Estimates for ideal, clean interfaces

At the ML-r²SCAN+rVV10 level, Ir(111) deposited on B2O3(01−11) (trigonal boria structure) (remark: this method failed a lab check: a work of adhesion's change between two substrates) shows a work of separation of 0.48 J/m².
According to ML-r²SCAN+rVV10, cubic Pt(110) grown on cubic SrTl(110) has a work of separation of 3.52 J/m².
At the ML-r²SCAN+rVV10 level, V(110) on ZnGa2O4(001) (spinel structure) (remark: this method failed a lab check: a work of adhesion's change between two substrates) shows a work of separation of 2.49 J/m².
At the ML-r²SCAN+rVV10 level, P21/m ZrTe3(001) on P63/mmc K3As(0001) (remark: this method failed a lab check: work of separation) shows a work of separation of 0.57 J/m².
According to ML-r²SCAN+rVV10, Ni(001) deposited on Ni2Si(100) (Co2Si structure) (remark: this method has passed no lab check, and failed one on pairs that react) has a work of separation of 4.35 J/m².
At the ML-r²SCAN+rVV10 level, cubic Mo(100) grown on orthorhombic Ba2PdF6(100) (remark: this method failed a lab check: work of separation) shows a work of separation of 1.48 J/m².
At the ML-r²SCAN+rVV10 level, Pmc21 AlInN2(010) [wurtzite (10-10)] on R3m InGaZnO4(11-20) shows a work of separation of 1.56 J/m².
At the ML-r²SCAN+rVV10 level, cubic PaN(100) grown on cubic KMgH3(100) (remark: this method failed a lab check: work of separation) shows a work of separation of 0.4 J/m².
According to ML-r²SCAN+rVV10, cubic CdTe(110) grown on cubic BP(111)B has a work of separation of 0.76 J/m².
According to ML-r²SCAN+rVV10, Pnma IrSi(010) on Fd-3m ZrMo2(111) has a work of separation of 4.88 J/m².
At the ML-r²SCAN+rVV10 level, Zr(0001) on Zr-ended SrZrO3(101) (orthorhombic perovskite structure) (remark: this method failed a lab check: a work of adhesion's change between two substrates) shows a work of separation of 2.02 J/m².
At the ML-r²SCAN+rVV10 level, cubic BaF2(110) grown on rhombohedral KPrS2(10-14) shows a work of separation of 0.63 J/m².
At the ML-r²SCAN+rVV10 level, Cmcm Nb2B3(010) on Im-3m Ta(110) shows a work of separation of 4.43 J/m².
According to ML-r²SCAN+rVV10, P4/mmm CuAu(101) on P63mc CdSe(10-10) (remark: this method failed a lab check: work of separation) has a work of separation of 1.01 J/m².
According to ML-r²SCAN+rVV10, Pb(001) deposited on MgF2(110) (rutile structure) (remark: this method failed a lab check: a work of adhesion's change between two substrates) has a work of separation of 0.32 J/m².
At the ML-r²SCAN+rVV10 level, tetragonal TaTe4(110) grown on orthorhombic Ca3GeO(121) (remark: this method failed a lab check: work of separation) shows a work of separation of 1.43 J/m².
At the ML-r²SCAN+rVV10 level, tetragonal TaMoN(001) grown on hexagonal MoTe2(0001) (remark: this method failed a lab check: work of separation) shows a work of separation of 0.89 J/m².
According to ML-r²SCAN+rVV10, trigonal NiTe2(0001) grown on rhombohedral RbLaS2(10-14) (remark: this method failed a lab check: work of separation) has a work of separation of 0.38 J/m².
According to ML-r²SCAN+rVV10, Pnma PdGe(011) on P6/mmm TaB2(0001) has a work of separation of 3.3 J/m².
According to ML-r²SCAN+rVV10, TiAl(101) on V-ended SrVO3(001) (cubic perovskite structure) (remark: this method has passed no lab check, and failed one on pairs that react) has a work of separation of 2.54 J/m².
According to ML-r²SCAN+rVV10, cubic YPt3(100) grown on hexagonal CuI(10-10) (remark: this method failed a lab check: work of separation) has a work of separation of 1.75 J/m².
According to ML-r²SCAN+rVV10, Ti(0001) deposited on AlF3(11−20) (rhombohedral trifluoride structure) (remark: this method failed a lab check: a work of adhesion's change between two substrates) has a work of separation of 1.38 J/m².
According to ML-r²SCAN+rVV10, orthorhombic Ag2O3(110) grown on TiO2(110) [P4_2/mnm] has a work of separation of 1.24 J/m².
According to ML-r²SCAN+rVV10, Fm-3m TiC(100) on Pm-3n V3Ge(100) has a work of separation of 2.9 J/m².
At the ML-r²SCAN+rVV10 level, cubic MgAg(100) grown on orthorhombic PdSi(111) shows a work of separation of 2.39 J/m².
At the ML-r²SCAN+rVV10 level, cubic Cu(111) grown on cubic NdB6(111) shows a work of separation of 2.17 J/m².
At the ML-r²SCAN+rVV10 level, P63/mmc Hf3Al3C5(0001) on Fm-3m Al(100) shows a work of separation of 2.33 J/m².
At the ML-r²SCAN+rVV10 level, hexagonal TaSi2(10-10) grown on hexagonal Zr5Ge3(10-10) shows a work of separation of 3.92 J/m².
According to ML-r²SCAN+rVV10, orthorhombic CuTe(001) grown on cubic PdCu3(111) has a work of separation of 1.21 J/m².
At the ML-r²SCAN+rVV10 level, P21/c La2Si2O7(001) on I-42d ZnCN2(100) shows a work of separation of 1.59 J/m².
At the ML-r²SCAN+rVV10 level, tetragonal Mn3Ga(001) grown on cubic GaP(100) (remark: this method failed a lab check: work of separation) shows a work of separation of 2.67 J/m².
According to ML-r²SCAN+rVV10, cubic RbCaF3(100) grown on cubic AlSb(100) has a work of separation of 0.87 J/m².